Estimates, from a fitted model

compound | ML-estimated Poisson's ratio σ
SiMoO4 0.28
C7H3NSe [#1] 0.31
Na3CoI5 0.32
Ag2Te0.95Se0.05 0.39
Tb4CoMg 0.30
Au2Ni3Mn2 0.34
V2Al 0.25
PdHfGe2 0.31